Estimates for ideal, clean interfaces

crystal, functional, remark, work of separation [J/m²]
Ir₄Si₅(001) [P2₁/m] grown on InPS₄(100) [I4̄], ML-predicted r2SCAN+rVV10, this method failed a lab check: work of separation, 1.1
P6/mmm HfB2(0001) on Pnma Cr3C2(001), ML-predicted r2SCAN+rVV10, -, 5.1
TiAl(101)/rhenium trioxide-structured ReO₃(110) interface, ML-predicted r2SCAN+rVV10, "this method has passed no lab check, and failed one on pairs that react", 2.8
CsAuCl₃(112) [I4/mmm] grown on Ca₂Nb₂O₇(110) [Fd3̄m], ML-predicted r2SCAN+rVV10, -, 0.2